Within ML-r2SCAN with HSE06 band edges, the La₅Si₃/AlGaN₂ (0001) metal-semiconductor junction (remark: this method failed a lab check) is found to have a ΦBn of 0.66 eV.
Within ML-r2SCAN meta-GGA, NiGa2Sb3 [Pm] is found to have a predicted bandgap energy of 0.00 eV.
SrW2O3F3 [I4/m] was studied in ML-r2SCAN+U, where its K0 equals 121 GPa.
B2 O6 Sr3 [#12] was studied in ML-HSE06 hybrid DFT, where its predicted bandgap energy equals 5.30 eV.
The neutral O vacancy (V_{O}) in Ba1 O7 Sr1 Ta2 [#2] (O-rich) was studied in ML-r2SCAN meta-GGA, where its E_f equals 6.10 eV.
The (0001) face of C2 In3 N3 P3 Sc3 Y3 [#162] was studied in ML-r2SCAN+rVV10, where its specific surface energy equals 0.67 J/m^2.
Within ML-r2SCAN meta-GGA, Ag6 Al4 Ba1 [#187] is found to have a shear modulus of 27.4 GPa.
Cs2CdV2O6Cl2 [Cm] was studied in ML-r2SCAN+rVV10, quasi-harmonic to first order, where its direction-averaged linear expansion coefficient αL(300 K) computed with the r2SCAN functional equals 18.5 ppm/K.
The neutral S vacancy (V_{S}) in Fe1 S1 Sb1 [#198] (S-rich) was studied in ML-r2SCAN meta-GGA, where its E_f equals 2.57 eV.
Within ML-r2SCAN+rVV10, tantalum titanium tellurium niobium oxide glass (Ti/(Ta+Ti+Te+Nb) = 0.23, Te/(Ta+Ti+Te+Nb) = 0.18, Nb/(Ta+Ti+Te+Nb) = 0.08) (remark: a learned potential made the glass) is found to have a volumetric mass density of 6.24 g/cm3.
Within ML-r2SCAN+rVV10, the (001) surface of Pb3BeS4 [I-42m] is found to have an ionization potential (IP) of 4.68 eV.
Ca4 O1 S1 Te2 [#61] was studied in ML-HSE06 hybrid DFT, where its optical dielectric constant equals 5.16.
Within ML-r2SCAN meta-GGA, F2 Ti1 [#62] is found to have an optical dielectric constant of 3.95.
Within ML-r2SCAN+rVV10, C₂₀H₁₄OS [#11] is found to have an enthalpy of formation of 0.00 eV per atom.
Within ML-r2SCAN+rVV10, a film of NiAl (110) on RhSi (001) (remark: this method failed a lab check) is found to have an interfacial cleavage energy of 2.86 J/m^2.
The (001) face of Bi3 Cl4 Lu1 O4 [#38] (from the bulk band edges) was studied in ML-HSE06 hybrid DFT, where its ionization potential (IP) equals 8.08 eV.